Estimated by a model fitted to DFT

Compound  Case  Method  Remark  Transition level above valence band (+1/0) [eV]
silicon  Ti on the Si site beside Ga at a Si site  ML-predicted HSE06  shallow levels aren't counted  0.01